Na2HgCd2Te4 (C2/c) by ML-DD-r2SCANH with spin-orbit coupling => estimated band gap 1.8 eV
AgNb3O8 (Ibam), Ti on Nb's site by ML-DD-RSH-CAM (remark: further charges may be stable) => transition level above valence band (0/-1) 0.9 eV
P21/m MoTe2(001) on C2/c BiVO4(010) by ML-r2SCAN+rVV10 with HSE06 band edges (remark: this method failed a lab check) => electron barrier 0.5 eV
ScGa8V7O24 (P-3m1) by ML-r2SCAN+U => formation energy -2.4 eV per atom
amorphous SiO2/HfO2 with an oxide layer of 50% Rb and 50% P by ML-r²SCAN (remark: a learned potential made the glass; this method failed a lab check; the HfO2 is largely crystalline) => threshold shift -1.21 V
Al2TiO4(OH)2 (C2/c) by ML-r²SCAN (remark: without LO-TO splitting) => highest zone-center phonon 3521 cm⁻¹
Sb(01-15)/InGaN2(110) [wurtzite (10-10)] interface, lattice match 4 by ML-r2SCAN+rVV10 with HSE06 band edges (remark: this method failed a lab check) => electron barrier -0.1 eV
Cu(110) contact to single-layer phosphorene by ML-r2SCAN+rVV10 with HSE06 band edges (remark: this method failed a lab check) => electron barrier 0.4 eV